# Neural-network predictions for real and hypothetical materials

| Compound | Symmetry | Case | Functional | Remark | Result |
|---|---|---|---|---|---|
| HgAl2O4 | No. 227 | (1 0 0) surface plane | ML-DFT (r2SCAN) | - | ionization energy 5.9 eV |
| Zr5Ge3 contact to α-Ga2O3 (0001) | - | - | ML-DFT (r2SCAN) | - | interface energy -3.3 J/m² |
| amorphous La0.42Al0.35Ge0.23O1.615 | - | - | ML-r²SCAN+rVV10 | a learned potential made the glass | density 4.9 g/cm³ |
| cadmium telluride/Hg0.375Cd0.625Se0.5625Te0.4375 interface, coherently strained to (110)-oriented HgTe | - | - | ML-HSE06 + SOC | this method failed a lab check | electron barrier from the first layer into the second -0.9 eV |
| C in Ru at 600 K | - | - | ML-DFT (r2SCAN) | - | free energy of segregation to grain boundaries -1.1 eV |
| P21/c Pt5Se4 (001) on a R3m molybdenum disulfide (0001) substrate | - | - | ML-r²SCAN+rVV10 | this method failed a lab check | work of separation 0.4 J/m² |
| Fm-3m platinum (111) deposited on F-43m beryllium sulfide (110) | - | - | ML-r²SCAN+rVV10 with HSE06 band edges | this method failed a lab check | electron barrier 1.9 eV |
| Co (cobalt metal) | No. 229 | dilute Al solute | ML-DFT (r2SCAN) | - | heat of solution from its element -1.0 eV |
| amorphous Sr0.43Ta0.31Mg0.26O1.465 | - | - | ML-hybrid DFT (HSE06) | a learned potential made the glass | estimated gap with tail states 4.9 eV |
| Ge3MoN3 | No. 2 | (0 3 2) surface plane | an ML model of the study of adsorption in HSE06 (starting from r²SCAN's structures) | - | adsorption energy of H by HSE06 -0.7 eV |
| amorphous Ga39Ge18Se19Te24 | - | - | ML-r²SCAN+D3 | a learned potential made the glass | formation energy -0.3 eV/atom |
| P-3m1 SrZn2P2 (0001) on a P-31m barium antimonate (10-12) substrate | - | - | ML-r²SCAN+rVV10 | this method failed a lab check | work of separation 1.0 J/m² |